Estimates, from a fitted model

Columns: ML-estimated enthalpy of formation [eV/at.]; ML-estimated Young modulus [GPa]; ML-estimated Debye θ [K]
Ba0.16Ag1.84SO4 | -1.2 31.8 210
Pb2Ba12O5 | -1.7 38.4 170
NbIr5 | -0.35 502 400
TeH8O8 | -1.0 35.2 350
IrLi6O12 | -1.2 91 470
Ta5Ge3 | -0.40 264 350
BiCd (P63/mmc) | 0.01 32.8 120
Ru2Pd7SnIn3 | -0.42 130 230
ZrCu4 | -0.14 151 330
Pr3Y9O2 | -1.0 77 230
RuEu (P2_1) | -0.13 72 190
Te6O11 (P-1) | -1.1 56 230
SbAl3 | -0.04 75 310
Nb20.4Ru5.7Si0.78Ge3.12 | -0.35 266 400
TeCl6 | -0.57 11.7 140
Pt9La2Al | -0.8 189 270
Si3Ga2 | -0.02 119 410
PdZrF6 | -3.0 33.6 250
CsIF4 | -2.0 18.3 140
KH2OBr (Pm-3m) | -1.4 22.4 220
SnC | 0.49 226 460
Sm1.99Eu0.01O3 | -3.8 151 370
Ga2BeO4 | -2.5 279 670
Mg2GeS4 (R-3) | -1.2 76 370
TlSe0.2S0.8 | -0.28 32.8 140
La4In3 | -0.55 55 180
RbPF6 | -3.0 17.3 200
TiPt2Si | -0.9 149 250
Ge0.8Pb0.2O2 | -1.7 259 560
Ag2Ta | 0.19 152 250
TiH0.75F0.75 | -1.7 142 540
YP3 | -0.9 109 380